Approximate values from a learned model (not first-principles results):

Crystal & Symmetry & Case & Method & Remark & Result \\
\hline
amorphous SiO2/HfO2 with a mixed-oxide dipole layer (75% Ac, 25% B) & - & - & ML-r2SCAN & a learned potential made the glass; this method failed a lab check; the HfO2 is largely crystalline & threshold voltage shift -0.54 V \\
amorphous As26Ge27Se35S12 & - & - & ML-r²SCAN+rVV10 & a learned potential made the glass & elastic modulus 23 GPa \\
Mg (0001) deposited on NbB (010) & - & - & ML-r²SCAN+rVV10 & this method failed a lab check & work of separation 2.7 J m⁻² \\
BaSc2S4 & Fd-3m & - & ML-r²SCAN+rVV10 & - & incompressibility 68 GPa \\
orthorhombic YNbO4 & No. 36 & (0 1 0)-oriented surface, from the bulk band edges & ML-r2SCAN & - & E_vac − E_VBM 7.4 eV \\
InxGa1−xAs (x = 0.9375)/In0.1875Al0.8125As0.5625Sb0.4375 interface grown on InP(001) & - & - & ML-HSE06 + spin-orbit coupling & this method failed a lab check & conduction band offset (In0.1875Al0.8125As0.5625Sb0.4375 relative to In0.9375Ga0.0625As) 1.1 eV \\
tetragonal Ba4W2Se9O & No. 119 & (1 1 6)-oriented surface & ML-r²SCAN+U & - & E_vac − E_VBM 5.1 eV \\
monoclinic In5Te2O12 & No. 12 & neutral Va(Te), under tellurium-rich conditions & ML-r2SCAN & - & defect formation enthalpy ΔH_f 1.1 eV \\
AlAs1−xSbx (x = 0.5)/In0.0625Al0.25Ga0.6875Sb interface grown on In0.3125Al0.375Ga0.3125As0.6875Sb0.3125(001) & - & - & ML-HSE06 + spin-orbit coupling & this method failed a lab check & valence band offset (AlAs0.5Sb0.5 relative to In0.0625Al0.25Ga0.6875Sb) -0.8 eV \\
Zn2CdSeS2 & P3m1 & - & ML-r²SCAN+rVV10 & - & estimated band gap 1.6 eV \\
monoclinic C12H22O2 & No. 4 & - & ML-r²SCAN+rVV10 & - & shear modulus 6 GPa \\
CoAl2O4 (110)/BaMg2Bi2 (10-11) junction & - & - & ML-r²SCAN+rVV10 with HSE06 band edges & - & valence band offset (CoAl2O4 relative to BaMg2Bi2) -3.2 eV \\
hexagonal Na2TaNbTe4 & No. 187 & - & ML-r²SCAN+rVV10 & - & estimated band gap 0.5 eV \\
Sb (0001) on ZrO2 (210) (polar orthorhombic hafnia type) & - & - & ML-r²SCAN+rVV10 with HSE06 band edges & - & n-type Schottky barrier height 2.5 eV \\
amorphous 75GeO2·25TiO2 & - & - & ML-r²SCAN with HSE06's shift & a learned potential made the glass; this method failed a lab check & estimated Tauc gap 4.8 eV \\
amorphous Al53As47 oxide & - & - & an ML model of a learned potential & - & dens. 3.3 g/cm3 \\
SrSnO3/BaSnxTi1−xO3 (x = 0.25) interface grown on KTa0.25Nb0.75O3(001) & - & - & an ML model of a dielectric-dependent hybrid + spin-orbit coupling & this method failed a lab check & conduction band offset (BaSn0.25Ti0.75O3 relative to SrSnO3) -0.3 eV \\
film of YIr2 on BAs (001) & - & - & ML-r2SCAN & - & specific interface energy γ_i 0.7 J m⁻² \\
orthorhombic Cs4Sc3O6 & No. 20 & - & ML-HSE06 & - & estimated band gap 0.2 eV \\
a-Hf0.56Si0.44O1.53N0.313 & - & - & ML-r2SCAN & a learned potential made the glass & total dielectric constant (electronic + ionic) 12 \\
P21/m HfTe3(001) on Pnnm PtO2(110) & - & - & ML-r²SCAN+rVV10 with HSE06 band edges & this method failed a lab check & n-type Schottky barrier height 0.9 eV \\
spinel ZnSc2S4 & - & W(Zn) & ML-r²SCAN with HSE06 band edges & further charges may be stable & ε(+1/0) − E_v 1.5 eV \\
orthorhombic Re & No. 51 & (1 1 0)-oriented surface & ML-r2SCAN & - & surface energy 3.3 J m⁻² \\
Cs2O (0001) deposited on Bi2GeTe4 (0001) & - & - & ML-r²SCAN+rVV10 & this method failed a lab check & work of separation 0.4 J m⁻² \\